crystal; space group; case; theory; remark; transition level above valence band (+1/0) [eV]
Cs7La3S16Si3; No. 19; La antisite on the Cs site; ML-DD-RSH-CAM; further charges may be stable; 3.35
CaCuSe2TeY; No. 63; F replacing Se; ML-r2SCAN+rVV10 with HSE06 band edges; further charges may be stable; 1.38
Nb2Te3Se8; Pbam; Mo on Nb's site; ML-HSE06 hybrid DFT; further charges may be stable; 0.55
Bi2ClErO4; No. 123; Hf replacing O; ML-HSE06 hybrid DFT; "further charges may be stable; 4f levels left out"; 2.43
ZrO2; Pca21; interstitial Zr; ML-HSE06 hybrid DFT; further charges may be stable; 4.03
AsCaLi; No. 187; Se replacing As; ML-r2SCAN+rVV10 with HSE06 band edges; further charges may be stable; 1.31
BeCu2GeSe4; No. 121; As replacing Ge; ML-HSE06 hybrid DFT; further charges may be stable; 0.37
Li7Fe7PtSeO19; Pna21; Si on Fe's site; ML-HSE06 hybrid DFT; further charges may be stable; 2.12
Cd3MgS4; No. 215; Li replacing Mg; ML-HSE06 hybrid DFT; further charges may be stable; 0.32
AgAl4InSe8; No. 216; Al self-interstitial; ML-r2SCAN+rVV10 with HSE06 band edges; further charges may be stable; 1.17
N4Sc2W; No. 42; Sc vacancy defect; ML-r2SCAN+rVV10 with HSE06 band edges; further charges may be stable; 0.91
Cu2CdO3; Pmmn; interstitial Cu; ML-r2SCAN with HSE06 band edges; further charges may be stable; 2.16
AlSiO3; P-31m; I on O's site; ML-HSE06 hybrid DFT; further charges may be stable; 4.59
gallium(III) sulfide; No. 167; Zr replacing Ga; ML-r2SCAN with HSE06 band edges; further charges may be stable; 1.57
Ba2MgBi2; Cmc21; Te on Bi's site; ML-r2SCAN+rVV10 with HSE06 band edges; further charges may be stable; 0.96
Tl2In6Sb3Au9S19; R3c; Au on Sb's site; ML-HSE06 hybrid DFT; further charges may be stable; 0.34
Pb2Ti3O8; C2/m; Nb on Ti's site; ML-HSE06 hybrid DFT; further charges may be stable; 2.34
As8B4Cd3Mg3Zn3; No. 2; Co replacing Cd; ML-HSE06 hybrid DFT; further charges may be stable; 0.01
TaCoSi; F-43m; As on Si's site; ML-r2SCAN with HSE06 band edges; further charges may be stable; 1.63
ClDyO3Se; No. 62; Cu replacing Se; ML-HSE06 hybrid DFT; "further charges may be stable; 4f levels left out"; 0.91
silver vanadium phosphorus oxide; No. 2; vanadium vacancy defect; ML-r2SCAN with HSE06 band edges; further charges may be stable; 0.19
CdZnSe2; P-4m2; V on Zn's site; ML-r2SCAN+rVV10 with HSE06 band edges; further charges may be stable; 1.35
Al2As4Ca3; No. 15; Sc replacing Ca; ML-HSE06 hybrid DFT; further charges may be stable; 1.27
9R-barium metasilicate; -; N replacing O; ML-r2SCAN with HSE06 band edges; further charges may be stable; 1.06